amorphous Nd2Si2O7 on 4H-SiC | ML-r2SCAN with hybrid band edges (remark: a learned potential made the glass; this method failed a lab check; 4f levels left out) | conduction band offset (CBO, Nd$_2$Si$_2$O$_7$ relative to 4H-SiC): 1.6 eV
V9Ga16Si6Ru3 (P21/m) | ML-r2SCAN meta-GGA | ΔE$_f$: -0.3 eV per atom
hexagonal Hf$_3$Ta$_2$Ge$_3$ (0001) surface (P6$_3$/mcm) | ML-r2SCAN+rVV10 | vacuum work function: 3.8 eV
monoclinic ordered MgGeAs$_{1.5}$P$_{0.5}$ (C2) | ML-r2SCAN, quasi-harmonic to first order | mean linear thermal expansion coefficient at 300 K from r2SCAN: 5 ppm/°C